Surrogate-model predictions

According to surrogate r2SCAN+rVV10, AuSn4(010) on top of SrHg(110) has a work of separation of 1.33 J m-2.
At the surrogate r2SCAN+rVV10 level, F-43m BeTe(110) on I4/mmm Bi2O2Se(112) shows a work of separation of 0.56 J m-2.
According to surrogate r2SCAN+rVV10, Ce(001) in contact with zircon-structured YVO4(110) (remark: this method failed a lab check: a work of adhesion's change between two substrates) has a work of separation of 1.71 J m-2.
At the surrogate r2SCAN+rVV10 level, InPO4(010) on top of Zn2PN3(100) shows a work of separation of 0.72 J m-2.
According to surrogate r2SCAN+rVV10, Pm-3m TmMg(110) on I41/amd TiO2(101) (remark: this method failed a lab check: work of separation) has a work of separation of 2.67 J m-2.
According to surrogate r2SCAN+rVV10, HfH2(101) on top of PtSn2(111) has a work of separation of 1.43 J m-2.
According to surrogate r2SCAN+rVV10, Nb(100) on top of Th(100) has a work of separation of 2.82 J m-2.
According to surrogate r2SCAN+rVV10, Ar(100) on top of monoclinic Al2O3(100) has a work of separation of 0.17 J m-2.
At the surrogate r2SCAN+rVV10 level, Zr3AlN(001) on top of RbLaS2(10-11) (remark: this method failed a lab check: work of separation) shows a work of separation of 1.03 J m-2.
According to surrogate r2SCAN+rVV10, YPt2(100) on top of SrTiO3(110) (remark: this method failed a lab check: work of separation) has a work of separation of 1.69 J m-2.
According to surrogate r2SCAN+rVV10, HfIr3(100) on top of SrSn(111) has a work of separation of 3.39 J m-2.
According to surrogate r2SCAN+rVV10, Pt(111) in contact with C40-structured TaSi2(10−11) (remark: this method has passed no lab check, and failed one on pairs that react) has a work of separation of 4.39 J m-2.
At the surrogate r2SCAN+rVV10 level, Ag(111) in contact with molybdenum disilicide-structured MoSi2(110) (remark: this method has passed no lab check, and failed one on pairs that react) shows a work of separation of 2.23 J m-2.
At the surrogate r2SCAN+rVV10 level, P-62m TaN(10-10) on C2/c SrAl4O7(001) (remark: this method failed a lab check: work of separation) shows a work of separation of 2.29 J m-2.
According to surrogate r2SCAN+rVV10, Ba2Nb5O9(001) on top of SrF2(110) (remark: this method failed a lab check: work of separation) has a work of separation of 0.93 J m-2.
At the surrogate r2SCAN+rVV10 level, RuP2(101) on top of InAs(110) shows a work of separation of 1.44 J m-2.
According to surrogate r2SCAN+rVV10, TlErS2(0001) on top of Er2O2Se(0001) has a work of separation of 0.24 J m-2.
According to surrogate r2SCAN+rVV10, Ta2Ni(101) on top of Ti(10-10) has a work of separation of 4.73 J m-2.
At the surrogate r2SCAN+rVV10 level, CsS(101) on top of Cu2SiS3(010) shows a work of separation of 0.48 J m-2.
At the surrogate r2SCAN+rVV10 level, Pm-3n V3Ge(110) on F-43m ZnSe(110) (remark: this method failed a lab check: work of separation) shows a work of separation of 2.61 J m-2.
According to surrogate r2SCAN+rVV10, Mg(0001) on top of NbSi2(10-10) has a work of separation of 1.9 J m-2.
According to surrogate r2SCAN+rVV10, P63/mmc CuAlO2(10-10) on Fd-3m CoCr2O4(100) has a work of separation of 1.39 J m-2.
According to surrogate r2SCAN+rVV10, Hf(0001) in contact with anti-CdI2-structured Nb2C(0001) (remark: this method has passed no lab check, and failed one on pairs that react) has a work of separation of 4.57 J m-2.
According to surrogate r2SCAN+rVV10, Pnma Pt3Ge2(101) on Pbca ZnAs(100) (remark: this method failed a lab check: work of separation) has a work of separation of 1.37 J m-2.
At the surrogate r2SCAN+rVV10 level, Ta2N(10-10) on top of LiTl(110) shows a work of separation of 2.29 J m-2.
According to surrogate r2SCAN+rVV10, P4/mmm PdHg(111) on Pm-3m TbHg(100) has a work of separation of 3.19 J m-2.
At the surrogate r2SCAN+rVV10 level, F-43m InP(110) on I-42d CuGaTe2(110) shows a work of separation of 1.32 J m-2.
According to surrogate r2SCAN+rVV10, P4/nmm ZrS(001) on Fm-3m HfC(100) has a work of separation of 1.01 J m-2.
At the surrogate r2SCAN+rVV10 level, PtSn(10-10) on top of ScAl3(100) shows a work of separation of 1.82 J m-2.
At the surrogate r2SCAN+rVV10 level, PtSi(011) on top of Tc(0001) shows a work of separation of 3.44 J m-2.
At the surrogate r2SCAN+rVV10 level, V3Sn(100) on top of TiSi(110) shows a work of separation of 3.98 J m-2.
According to surrogate r2SCAN+rVV10, Ta3AlC2(0001) on top of hexagonal GaN(10-10) (remark: this method failed a lab check: work of separation) has a work of separation of 3.86 J m-2.